Machine-learning estimates, not calculations

{"formula": "Nb3Au(110)/NbAs(001)", "xc": "ML-predicted r2SCAN+rVV10", "work of separation [J/m²]": 4.53}
{"formula": "Pa-3 RuS2(100) on Cmc21 K2Se3(010)", "xc": "ML-predicted r2SCAN+rVV10", "work of separation [J/m²]": 0.87}
{"formula": "Pm-3m TmIn3(111) on I4/mmm In(101)", "xc": "ML-predicted r2SCAN+rVV10", "work of separation [J/m²]": 1.4}
{"formula": "Fm-3m VH2(111) on I-42d AgGaTe2(110)", "xc": "ML-predicted r2SCAN+rVV10", "remark": "this method failed a lab check: work of separation", "work of separation [J/m²]": 0.62}
{"formula": "TiN(100)/Ba2PCl(10-14)", "xc": "ML-predicted r2SCAN+rVV10", "remark": "this method failed a lab check: work of separation", "work of separation [J/m²]": 0.68}
{"formula": "Co2FeAl(110)/CaO(100)", "xc": "ML-predicted r2SCAN+rVV10", "remark": "this method failed a lab check: work of separation", "work of separation [J/m²]": 0.8}
{"formula": "Pt(001) bonded to NiGe(011) (MnP structure)", "xc": "ML-predicted r2SCAN+rVV10", "remark": "this method has passed no lab check, and failed one on pairs that react", "work of separation [J/m²]": 3.71}
{"formula": "BaCu2S2(001)/SnSe(100) [Pnma]", "xc": "ML-predicted r2SCAN+rVV10", "work of separation [J/m²]": 0.69}
{"formula": "Zr2InN(0001)/RbYS2(10-14)", "xc": "ML-predicted r2SCAN+rVV10", "remark": "this method failed a lab check: work of separation", "work of separation [J/m²]": 1.22}
{"formula": "Fm-3m HfN(100) on P4/mmm PdHg(101)", "xc": "ML-predicted r2SCAN+rVV10", "work of separation [J/m²]": 2.29}
{"formula": "I-42d MgSiAs2(001) on Pm-3m KTaO3(110)", "xc": "ML-predicted r2SCAN+rVV10", "work of separation [J/m²]": 1.36}
{"formula": "Mg3Sb2(0001)/AgBr(110)", "xc": "ML-predicted r2SCAN+rVV10", "work of separation [J/m²]": 1.02}
{"formula": "Nb(110) bonded to PtSi(210) (MnP structure)", "xc": "ML-predicted r2SCAN+rVV10", "remark": "this method has passed no lab check, and failed one on pairs that react", "work of separation [J/m²]": 3.56}
{"formula": "Cmc21 Si2N2O(010) on R-3m B(10-11)", "xc": "ML-predicted r2SCAN+rVV10", "work of separation [J/m²]": 4.07}
{"formula": "Cd(0001)/AlAs(111)A", "xc": "ML-predicted r2SCAN+rVV10", "remark": "this method failed a lab check: work of separation", "work of separation [J/m²]": 0.92}
{"formula": "VB(010)/Nb2C(201)", "xc": "ML-predicted r2SCAN+rVV10", "work of separation [J/m²]": 5.78}
{"formula": "Fm-3m Pd(111) on Pnma Sr3GeO(001)", "xc": "ML-predicted r2SCAN+rVV10", "remark": "this method failed a lab check: work of separation", "work of separation [J/m²]": 2}
{"formula": "B2O3(01-11)/cubic SrZrO3(110)", "xc": "ML-predicted r2SCAN+rVV10", "work of separation [J/m²]": 1.19}
{"formula": "NaInSe2(01-12)/Ag2BaSnS4(100)", "xc": "ML-predicted r2SCAN+rVV10", "work of separation [J/m²]": 0.95}
{"formula": "LuPd(110)/Nb2O5(100)", "xc": "ML-predicted r2SCAN+rVV10", "remark": "this method failed a lab check: work of separation", "work of separation [J/m²]": 2.27}
{"formula": "P42/mnm IrO2(110) on I4/mcm Co2B(101)", "xc": "ML-predicted r2SCAN+rVV10", "work of separation [J/m²]": 2.94}
{"formula": "MoO3(100)/CaZn2P2(10-11)", "xc": "ML-predicted r2SCAN+rVV10", "work of separation [J/m²]": 0.79}
{"formula": "BeO(11-20)/NbRuSb(110)", "xc": "ML-predicted r2SCAN+rVV10", "work of separation [J/m²]": 0.71}
{"formula": "CuPd(110) on Mo2N(100) (anti-anatase structure)", "xc": "ML-predicted r2SCAN+rVV10", "remark": "this method has passed no lab check, and failed one on pairs that react", "work of separation [J/m²]": 3.27}
{"formula": "Li(110) on Nb2C(01−12) (anti-CdI2 structure)", "xc": "ML-predicted r2SCAN+rVV10", "remark": "this method has passed no lab check, and failed one on pairs that react", "work of separation [J/m²]": 1.96}
{"formula": "NiPS3(001)/OsP2(001)", "xc": "ML-predicted r2SCAN+rVV10", "work of separation [J/m²]": 0.87}
{"formula": "Nb(100)/Ni(111)", "xc": "ML-predicted r2SCAN+rVV10", "work of separation [J/m²]": 4.25}
{"formula": "Pt(111)/Cu2GeTe3(010)", "xc": "ML-predicted r2SCAN+rVV10", "work of separation [J/m²]": 1.95}
{"formula": "Ta2B(101)/Co2MnSi(110)", "xc": "ML-predicted r2SCAN+rVV10", "work of separation [J/m²]": 4.41}
{"formula": "V2GaC(0001)/Ta2B(101)", "xc": "ML-predicted r2SCAN+rVV10", "work of separation [J/m²]": 4.89}
{"formula": "P42/mnm RuO2(100) on Pm-3m ZrRu(100)", "xc": "ML-predicted r2SCAN+rVV10", "work of separation [J/m²]": 5.31}
{"formula": "Immm CsS(101) on R-3m RbTbSe2(10-14)", "xc": "ML-predicted r2SCAN+rVV10", "work of separation [J/m²]": 0.38}